Machine-learning estimates, not calculations

{"formula": "Pm-3m ScPt(111) on P6/mmm CoSn(10-10)", "xc": "ML-r2SCAN+rVV10", "work of separation [J/m²]": 3.02}
{"formula": "ScGe(010) [Cmcm]/CaF2(111) [Fm-3m] interface", "xc": "ML-r2SCAN+rVV10", "remark": "this method failed a lab check: work of separation", "work of separation [J/m²]": 0.56}
{"formula": "Cmcm ZrSi2(010) on P42/mnm RuIn3(001)", "xc": "ML-r2SCAN+rVV10", "remark": "this method failed a lab check: work of separation", "work of separation [J/m²]": 2.6}
{"formula": "orthorhombic perovskite-type CaZrO3(001)/Al(001) interface", "xc": "ML-r2SCAN+rVV10", "remark": "this method failed a lab check: a work of adhesion's change between two substrates", "work of separation [J/m²]": 1.37}